Q: What does ML-HSE06 on a learned potential's paths give for Sr diffusing interstitially in SrGe4O9 (space group P-6c2, No. 188) (ion charge: 2, path: the easiest)?
A: The migration energy is 1.99 eV.

Q: What does ML-r2SCAN on a learned potential's paths give for migration of the Ag vacancy in CuAg2GeS4 (space group Pmn21, No. 31) (ion charge: 1, path: the easiest)?
A: The migration energy is 0.48 eV.

Q: What does ML-HSE06 on a learned potential's paths give for Cd migration by the vacancy mechanism in HgCd3Se4 (space group P-43m) (charge: 2, path: the easiest)?
A: The migration energy is 0.96 eV.

Task: estimate the ML-r2SCAN on a learned potential's paths result for Ba migration by the interstitial mechanism in BaLuO(BO3) (space group Pnma) (charge: 2, path: the easiest).
Answer: migration energy 0.44 eV